To the reader: each result here is what a machine-learned model estimates the named functional would give, not a calculation or measurement. Some random noise has been added.

Going by ML-r2SCAN, the segregation energy per dopant atom for substitutional P on the Si site at the interface between Ni3Ge and Si(110) (remark: an idealized interface) should be -0.86 eV.
Going by ML-r2SCAN, the segregation energy (final minus initial energy as the dopant leaves the semiconductor interior for the best interface site) for the C_Si substitutional defect located at the Si(111)/Ta5Si3 boundary (remark: an idealized interface) should be -0.4 eV.
Entry for the N-on-Si substitution at the interface between Cr3Si (A15) and Si(110) (remark: an idealized interface): ML-r2SCAN segregation energy (dopant energy at the best interface site minus that inside the semiconductor) = -2.9 eV.
Result for one Ti atom in an interstitial position at an interface site in the NiGa/SiGe(001) stack (remark: an idealized interface), ML-r2SCAN level, dopant segregation energy (positive if the dopant prefers the semiconductor interior to every interface site): -1.7 eV.
The short answer is that the ML-r2SCAN interface segregation energy (lowest-energy interface site minus semiconductor bulk site) for an extra S atom between lattice sites at the Si(111) face beneath a layer of Lu (remark: an idealized interface) is -3.4 eV.
Note that the ML-r2SCAN segregation energy (minimum dopant energy over interface sites minus its energy within the semiconductor) for an interface between HfC and SiGe(001) containing interstitial B (remark: an idealized interface) is about -3.4 eV.
With ML-r2SCAN, the interfacial segregation energy for a single vanadium interstitial where LaGe meets SiGe(110) (remark: an idealized interface) is -1.70 eV.
Using ML-r2SCAN, we find that the minimum segregation energy (interface minus semiconductor interior, at the most favourable site) for one vanadium atom in an interstitial position at the interface of Si(001) with an overlayer of Y (remark: an idealized interface) is -1.7 eV.
The ML-r2SCAN value of the minimum segregation energy (interface minus semiconductor interior, at the most favourable site) for an extra F atom between lattice sites at the Si(001) face beneath a layer of Ta2C (remark: an idealized interface) is about -1.13 eV.
The segregation energy (final minus initial energy as the dopant leaves the semiconductor interior for the best interface site) for the Hf_i defect at the PtSi (MnP type)/SiGe(110) interface (remark: an idealized interface), according to ML-r2SCAN, is about -2.99 eV.
Question: For the Fe interstitial located at the Ge(110)/V3Pd boundary (remark: an idealized interface), what is the segregation energy (negative when the best interface site is more stable than a site inside the semiconductor) in ML-r2SCAN? Answer: -2.30 eV.
